Estimates, from a fitted model

Columns: ML-estimated energy of formation [eV/atom]; ML-estimated volume per atom [Å³]
Pu2CsS | -1.07 35
orthorhombic NiU3 (space group Pnma) | -0.13 19.4
PuAuAl2 | -0.63 19.6
PdU2H4O10 | -2.03 12.5
U2GeH4S10 | -0.79 22